Machine-learning estimates, not calculations

Crystal	Theory	Remark	W_sep [J/m²]
film of B2 ErMg(111) on zircon-type TaBO4(110)	surrogate r2SCAN+rVV10	this method failed a lab check: work of separation	2.57